A fitted model's guesses.

formula & space group & case & theory & remark & result \\
\hline
Al5Sb4P & P21 & - & ML-r²SCAN & - & electron effective mass m* 0.39 m_0 \\
Ti3Tc2Ga & P4/mmm & (102) surface & an ML model of the study of adsorption in HSE06 (starting from r2SCAN's structures) & - & E_ads(O) from HSE06 -2.58 eV \\
Yb-Th-Mg-V compound YbThMg40V4 & Pm & - & ML-r²SCAN & - & bulk modulus 41.1 GPa \\
amorphous 58.9SiO2–35.8TiO2–5.3P2O5 (mol%) & - & - & ML-r2SCAN with HSE06's shift & a learned potential made the glass; this method failed a lab check & estimated Tauc gap energy ET 4.65 eV \\
Mg3AlSb3 & Pnma & - & ML-r²SCAN & - & estimated VBM–CBM gap 0.40 eV \\
K(110)/Al2O3(11−20) (corundum structure) & - & - & ML-r2SCAN+rVV10 & this method failed a lab check & work of separation 0.59 J m-2 \\
Hf2N2S(01-11) with a CaMg2Bi2(0001) overlayer, coincidence cell 2 & - & - & ML-r2SCAN+rVV10 with HSE06 band edges & - & valence band discontinuity ΔEv (positive if higher in CaMg2Bi2) 1.85 eV \\
mercury cadmium selenide (HgCdSe2) & Pna2_1 & (100) slab, from the bulk band edges & ML-r2SCAN+rVV10 & - & ionization energy 5.66 eV \\
amorphous Al77Ca14Si9 oxide & - & - & ML-r2SCAN+rVV10 & a learned potential made the glass & formation energy -3.24 eV/atom \\
NbRu(110) on ZrSi2(010) & - & - & ML-r2SCAN+rVV10 & this method failed a lab check & work of separation 4.88 J m-2 \\
InOF(100) on BaSnO3(110), coincidence cell 4 & - & - & ML-r2SCAN+rVV10 & this method failed a lab check & work of separation 2.27 J m-2 \\
Cs2CN2 & Immm & - & ML-r²SCAN & - & r2SCAN high-frequency relative permittivity 2.93 \\
R-3c AlF3(0001) on I-42d CuInS2(110) & - & - & ML-r2SCAN+rVV10 with HSE06 band edges & - & valence band discontinuity ΔEv (positive if higher in AlF3) -6.23 eV \\
amorphous SiO2/HfO2 gate stack with 3.6×10¹⁴ cations/cm² in its GdO_x dipole layer & - & - & ML-r²SCAN & a learned potential made the glass; this method failed a lab check; the HfO2 is largely crystalline & Vt shift -0.446 V \\
Pd5Ge & Cmmm & - & ML-r²SCAN & - & shear modulus 39.6 GPa \\
Ga-In compound GaIn2 & P6_3/mmc & (20-23) slab & ML-r²SCAN & - & electron work function 4.00 eV \\
mercury cadmium oxide (HgCdO2) & R-3m & interstitial H & ML-HSE & further charges may be stable & donor level (+1/0) above Ev 1.83 eV \\
Co76Y20B4 amorphous alloy & - & - & ML-r²SCAN & a learned potential made the glass; the modulus is about 15% above a fully relaxed glass's & modulus of elasticity in tension 96 GPa \\
NbTiLaCsO6(311) slab & F-43m & - & ML-r²SCAN & - & surface energy σ 0.96 J m-2 \\
P-3m1 CaMg2Bi2(0001) on C2/m Ga2O3(100) & - & - & ML-r2SCAN+rVV10 & this method failed a lab check & work of separation 0.82 J m-2 \\
Al2ZnSi2PbO10 & Cmcm & - & ML-r²SCAN & - & bulk modulus 152 GPa \\
magnesium zinc sulfide (MgZn3S4) & Pmn2_1 & neutral missing S atom, under sulfur-rich conditions & ML-r2SCAN+rVV10 & - & defect formation energy 4.17 eV \\
a-Sb48As11Ge7Te34 & - & - & ML-r2SCAN+rVV10 & a learned potential made the glass & density ρ 5.89 g/cm^3 \\
Ti2Te3Ge(0001) slab & P6_3/mmc & - & ML-r2SCAN+rVV10 & - & electron work function 4.48 eV \\